| Formula | Symmetry | Theory | Bulk modulus K [GPa] |
|---|---|---|---|
| Na$_2$AgV$_3$O$_9$·4H$_2$O | P$\bar{1}$ | ML-r2SCAN+rVV10 | 41.8 |
| Pt$_5$Co$_3$Fe$_3$VTa$_4$ | Cm | ML-r²SCAN | 222 |